Estimates, from a fitted model

ML-estimated atomic volume [Å³]:
SbP<sub>3</sub>H<sub>18</sub>C<sub>6</sub>S<sub>6</sub>O<sub>6</sub>: 12.7
Cs<sub>4</sub>F<sub>10</sub>Sr<sub>3</sub>: 22
Br<sub>16</sub>Cs<sub>6</sub>Ni<sub>3</sub>Sr<sub>2</sub>: 34
Lu3Co4Si13: 14.8
Pb<sub>0.54</sub>Sn<sub>0.46</sub>Se: 28
Cs<sub>2</sub>H<sub>4</sub>MnO<sub>10</sub>Se<sub>2</sub> (#2): 14.8
Cs<sub>3</sub>I<sub>4</sub>NNiO<sub>3</sub>: 35
Cs<sub>6</sub>InSb<sub>3</sub>: 45